Machine-learning estimates, not calculations

Within ML-r2SCAN+rVV10, Ni3Sn4(100)/Fe(111) is found to have a W_sep of 3.67 J/m^2.